# Neural-network predictions for real and hypothetical materials (not first-principles results)

Li3Co4 [R-3] by ML-DFT (PBEsol) => enthalpy of formation 0.2 eV per atom
BiMnTlI6 [P312, No. 149] by ML-r2SCAN+rVV10 => hole effective mass 1.2 m_e
Ni-doped Ir at 550 K by ML-DFT (r2SCAN) => ΔG_seg (bulk → GB) -0.2 eV
calcium manganite (010)/gallium arsenide (110) interface by ML-r2SCAN+rVV10 with HSE06 band edges => VBO (CaMnO3 − GaAs) -1.8 eV